## KH (100)/CaZrO3 (001) heterointerface, lattice match 2
ML-r²SCAN+rVV10 with HSE06 band edges results
valence-band offset (film minus the substrate): 0.87 eV

## Cu2HgSiSe4 (010)/La3TaO7 (110) heterointerface
ML-r²SCAN+rVV10 with HSE06 band edges results
valence-band offset (film minus the substrate): 1.22 eV

## Pm-3m RbAu(100) on Fd-3m Si(110), fit 4
ML-r²SCAN+rVV10 with HSE06 band edges results
valence-band offset (film minus the substrate): -0.10 eV

## Ge (110)/CuInSe2 (101) heterointerface
ML-r²SCAN+rVV10 with HSE06 band edges results
valence-band offset (film minus the substrate): 0.73 eV

## BeSe (110)/InP (111)A heterointerface, lattice match 3
ML-r²SCAN+rVV10 with HSE06 band edges results
valence-band offset (film minus the substrate): -0.87 eV

## RbN3 (112)/Na2Te (111) heterointerface
ML-r²SCAN+rVV10 with HSE06 band edges results
valence-band offset (film minus the substrate): -1.58 eV

## Na2O (110)/SrCuAs (10-12) heterointerface, lattice match 2
ML-r²SCAN+rVV10 with HSE06 band edges results
valence-band offset (film minus the substrate): -3.41 eV

## MgO (100)/monoclinic ZrO2 (110) heterointerface
ML-r²SCAN+rVV10 with HSE06 band edges results
valence-band offset (film minus the substrate): -0.01 eV

## 4H SiC (11-20)/Ba3W2O9 (01-12) heterointerface
ML-r²SCAN+rVV10 with HSE06 band edges results
valence-band offset (film minus the substrate): 2.65 eV

## BPO4 (100)/VFeSb (110) heterointerface
ML-r²SCAN+rVV10 with HSE06 band edges results
valence-band offset (film minus the substrate): -5.93 eV

## RbH (100)/Ca4P2O (001) heterointerface
ML-r²SCAN+rVV10 with HSE06 band edges results
valence-band offset (film minus the substrate): -2.05 eV

## AlAs (100)/SiC (100) [F-43m] heterointerface
ML-r²SCAN+rVV10 with HSE06 band edges results
valence-band offset (film minus the substrate): 0.72 eV

## cubic CdSe (110)/BaZnOS (010) heterointerface
ML-r²SCAN+rVV10 with HSE06 band edges results
valence-band offset (film minus the substrate): 0.63 eV

## C2/c BiVO4(010) on C2/c Y2MoO6(100)
ML-r²SCAN+rVV10 with HSE06 band edges results
valence-band offset (film minus the substrate): -0.12 eV

## Pn-3m Cu2O(110) on Pna21 MgGeN2(100)
ML-r²SCAN+rVV10 with HSE06 band edges results
valence-band offset (film minus the substrate): 1.07 eV

## BaAgSb (0001)/Sr3V2O8 (0001) heterointerface
ML-r²SCAN+rVV10 with HSE06 band edges results
valence-band offset (film minus the substrate): 4.68 eV